Surrogate-model predictions for materials that may not exist (not first-principles results).

ML-r2SCAN+U+rVV10 run on Sr4V2O3F9 (Fmmm) finished: energy separation to the next conduction band of the same spin = 0.09 eV
ML-r2SCAN+rVV10 run on Si3SnMo2S12 (C2/c) finished: predicted lowest direct energy gap with spin–orbit effects = 0.91 eV
ML-HSE06 hybrid DFT run on V2IrGaO8 (Pnnm) finished: predicted smallest direct gap = 2.03 eV
ML-r2SCAN meta-GGA run on ordered In0.2Al0.8As (P1) finished: maximum longitudinal piezoelectric modulus e = 0.08 C/m²